ML-HSE06+SOC predicts that the InAs0.375P0.625/In0.5625Al0.3125Ga0.125P heterojunction on GaAs(110) (remark: this method failed a lab check) has a ΔE_c (In0.5625Al0.3125Ga0.125P relative to InAs0.375P0.625) of 0.6 eV.

ML-HSE06+SOC predicts that the GaP/In0.25Ga0.75As0.75P0.25 heterojunction on Al0.4375Ga0.5625P(001) (remark: this method failed a lab check) has a ΔE_c (In0.25Ga0.75As0.75P0.25 relative to GaP) of -0.2 eV.

ML-HSE06+SOC gives the Al0.25Ga0.75Sb/GaAs0.0625Sb0.9375 heterojunction on In0.0625Ga0.9375Sb(001) (remark: this method failed a lab check) a ΔE_c (GaAs0.0625Sb0.9375 relative to Al0.25Ga0.75Sb) of -0.3 eV.

ML-HSE06+SOC predicts that the InAs0.5625P0.4375/In0.125Al0.875As0.0625Sb0.9375 heterojunction on In0.375Al0.625As(001) (remark: this method failed a lab check) has a ΔE_c (In0.125Al0.875As0.0625Sb0.9375 relative to InAs0.5625P0.4375) of 0.7 eV.

ML-HSE06+SOC gives the GaAs0.75Sb0.25/In0.1875Al0.8125P heterojunction on InAs(001) (remark: this method failed a lab check) a ΔE_c (In0.1875Al0.8125P relative to GaAs0.75Sb0.25) of 0.3 eV.

ML-HSE06+SOC predicts that GaAs0.5625Sb0.4375/In0.0625Al0.875Ga0.0625As on InP(110) (remark: this method failed a lab check) has a ΔE_c (In0.0625Al0.875Ga0.0625As relative to GaAs0.5625Sb0.4375) of 0.4 eV.

ML-HSE06+SOC gives the In0.0625Ga0.9375As/In0.5Al0.0625Ga0.4375As heterojunction on AlSb(110) (remark: this method failed a lab check) a ΔE_c (In0.5Al0.0625Ga0.4375As relative to In0.0625Ga0.9375As) of 0.1 eV.

ML-HSE06+SOC gives the In0.0625Al0.6875Ga0.25Sb/InAs heterojunction on InAs(001) (remark: this method failed a lab check) a ΔE_c (InAs relative to In0.0625Al0.6875Ga0.25Sb) of -1.4 eV.